The (010) surface plane of Sr4NbPN6 (C222_1, no. 20) (from the bulk band edges) was studied in ML-r2SCAN meta-GGA, where its E_vac − E_VBM equals 2.21 eV.